Please note that all values here are machine-learned estimates of the indicated method's results, not actual calculations or measurements. Some random noise has been added.

Within the estimated r2SCAN+rVV10 approximation, the interfacial work of separation for an overlayer of CuPd(110) on α-cristobalite-type SiO₂(111) with O at 0.61 monolayer coverage at the buried interface (remark: this method failed a lab check: a work of adhesion's change between two substrates) takes the value 0.6 J/m^2.
Property: segregation energy per atom (most stable interface position minus a position inside the semiconductor); system: a single Pt interstitial at the junction of a-Sc₀.₉Si₀.₁O₁.₅₅ and Ge(001) (remark: an idealized interface; a learned potential made the glass); estimated DFT (r2SCAN) value: -1.3 eV.
Property: binding energy (isolated defects minus complex) for neutral pair from neutral constituents; system: B on Si's site next to interstitial W in diamond cubic Si (Fd-3m); estimated hybrid DFT (HSE06) value: 1.7 eV.
In the estimated hybrid DFT (HSE06) description of the tin-zinc pair (Sn_Si–Zn_Si) in diamond cubic elemental silicon (No. 227), the association energy (isolated defects minus complex) for neutral pair from neutral constituents is 0.3 eV.
At the estimated hybrid DFT (HSE06) level, the binding energy (positive if they attract) (between neutral defects) for a complex of a S-for-O substitution and Na in an interstitial position in rhombohedral lanthanum aluminum oxide (R-3c, rhombohedral) is about 0.3 eV.
Q: What is the estimated hybrid DFT (HSE06) binding energy (positive if they attract) (between neutral defects) for a pair made of a chromium interstitial defect and a vanadium interstitial defect in alpha-alumina? A: about 0.2 eV.
With exchange and correlation described by estimated DFT (r2SCAN), the segregation energy (final minus initial energy as the dopant leaves the semiconductor interior for the best interface site) for a single C atom replacing Ge at the interface between Al (fcc) and Ge(111) (remark: an idealized interface) is -1.6 eV.
Within estimated hybrid DFT (HSE06), the binding energy (positive if they attract) (between neutral defects) for a complex of a vanadium interstitial and As replacing O in hafnon (HfSiO₄) comes to 5.2 eV.
Modelling Be on the Si sublattice at the interface that Si(001) forms with PtGe (remark: an idealized interface) with estimated DFT (r2SCAN), one finds that the segregation energy per dopant atom is about -1.6 eV.
When Si on N's site next to interstitial Ti in h-BN (P63/mmc) is treated with estimated hybrid DFT (HSE06), the binding energy E<sub>b</sub> (isolated defects minus complex) for neutral pair from neutral constituents is 3.8 eV.
For reference, the estimated hybrid DFT (HSE06) binding energy of the complex (energy cost of separating the pair) for neutral pair from neutral constituents for the F–Cl complex (F_O–Cl_i) in rutile SnO2 (No. 136) is 1.9 eV.
The table lists the estimated hybrid DFT (HSE06) stepwise interstitial binding energy for interstitial Li bound to a vacant site bordered by one Al in substitutional positions in Si (remark: all defects neutral) as about 1.46 eV.
The predicted binding energy (positive if they attract) (between neutral defects) for the W_Ge–Re_Ge center in diamond-cubic Ge, using estimated hybrid DFT (HSE06), is 1.7 eV.
We consider a complex of one vacancy and one B and two Zn on adjoining lattice sites in diamond cubic Si (Fd3̄m, #227), for which the estimated hybrid DFT (HSE06) cluster binding energy (isolated neutral vacancy and dopants minus the neutral cluster) is 3.9 eV.
For S on the Ge sublattice placed at the Pt₂Ge-on-Ge(001) interface (remark: an idealized interface), we find the estimated DFT (r2SCAN) dopant segregation energy to be about -2.1 eV.
If you need the relaxed film-substrate work of separation for the interface between Nb(110) and LiF(110) containing N at a coverage of 3/4 ML (remark: not checked against measurements), estimated DFT (r2SCAN) gives about 1.36 J/m^2.
For a substitutional tungsten impurity at the silicon site neighboring a substitutional niobium impurity at the germanium site in zinc blende Si0.5Ge0.5 (F-43m, No. 216, an ordered alloy), the association energy (neutral pair from neutral constituents, positive = bound) expected from estimated hybrid DFT (HSE06) is 1.9 eV.
